Machine-learning estimates, not calculations

Calculations on NiSi₂(111) on top of VIr₃(100) with surrogate r2SCAN+rVV10 yield a work of separation of 4.4 J/m².